Approximate values: calculated results with some random noise added.

At the approximate HSE06 level, the transition level above valence band (-4/-6) for C incorporated on the Al sublattice complexed with Ca incorporated on the Al sublattice in α-Al2O3 (remark: C_Al–Ca_Al(-4) has rearranged away from the named sites; the host may rearrange around C_Al–Ca_Al(-4); C_Al–Ca_Al(-4) may not be converged; C_Al–Ca_Al(-6) can rearrange into a lower defect; C_Al–Ca_Al(-6) has rearranged away from the named sites; the host may rearrange around C_Al–Ca_Al(-6); C_Al–Ca_Al(-6) may not be converged) is about 7.8 eV.
With exchange and correlation described by approximate HSE06, the binding energy (positive if they attract) (between neutral defects) for interstitial F next to interstitial F in monoclinic ZrO2 (P21/c) (remark: the host may rearrange around F_i–F_i(0); the host may rearrange around F_i(0); F_i can rearrange into a lower defect) is 1.34 eV.
Property: binding energy (positive if they attract) (between neutral defects); system: Si on In's site next to W on In's site in bixbyite In2O3 (Ia-3); approximate HSE06 value: about 0.7 eV.
For the lowest energy found relative to the nearest pair (charge -1, 3.61 Å apart) of Sc on Si's site next to a vacancy of C in 4H-SiC (P63mc), approximate r²SCAN yields 2.5 eV.
The approximate r²SCAN result for the segregation energy (from the interior of Si0.75Ge0.25) of As in place of Ge or Si at the interface of Si0.75Ge0.25 on Si(110) (1.19×10¹⁴ per cm²) (remark: the alloy is an ordered stand-in) is 0.0 eV.
Evaluating the transition level above valence band (+1/-1) for Mg incorporated on the Ti sublattice complexed with the H interstitial in tetragonal TiSrO3 (remark: sensitive to the host's soft mode; the perfect host can distort, which the reference lacks; the host may rearrange around Mg_Ti–H_i(+1)) with approximate r²SCAN gives about -0.1 eV.
For Si on Ga's site next to Si on Ga's site in zinc-blende GaP (F-43m), the lowest energy found relative to the nearest pair (charge +2, 5.45 Å apart) at the approximate r²SCAN level of theory is -0.1 eV.
System: the H interstitial complexed with the H interstitial in rhombohedral perovskite AlLaO3; functional: approximate r²SCAN; transition level above valence band (+2/0): about 1.92 eV.
With exchange and correlation described by approximate r2SCAN+rVV10 with HSE06 band edges, the electron barrier from the lower sheet into the upper for the 2D heterostructure CaI2/BiBrTe is about 2.22 eV.
